Estimated by a model fitted to DFT

loellingite FeAs₂(001) with a monoclinic Co₂Al₉(101) overlayer; ML-predicted r2SCAN+rVV10 (remark: this method failed a lab check: work of separation); work of separation per unit area 2.8 J m-2
antiperovskite Ti₃AlC(100) with a tetragonal NbAs(101) overlayer; ML-predicted r2SCAN+rVV10; work of separation per unit area 3 J m-2
tetragonal InGaAs₂(112) [zincblende (110)] with a monoclinic Ni₃Sn₄(001) overlayer; ML-predicted r2SCAN+rVV10 (remark: this method failed a lab check: work of separation); work of separation per unit area 1.2 J m-2
Fddd TiGe2(111) on Pm-3m MgPd(100); ML-predicted r2SCAN+rVV10; work of separation per unit area 2.9 J m-2
C2/m TaTe2(20-1) on Fd-3m LaPt2(111); ML-predicted r2SCAN+rVV10; work of separation per unit area 1.6 J m-2
cubic PbTiO₃(100) with a rhombohedral RbHoO₂(0001) overlayer; ML-predicted r2SCAN+rVV10; work of separation per unit area 0.4 J m-2
orthorhombic Bi₂O₂S(110) with a L12-ordered CuAu₃(100) overlayer; ML-predicted r2SCAN+rVV10 (remark: this method failed a lab check: work of separation); work of separation per unit area 1 J m-2
Li(110) on TiC(110) (rock salt structure); ML-predicted r2SCAN+rVV10 (remark: this method has passed no lab check, and failed one on pairs that react); interface separation energy 2.6 J m-2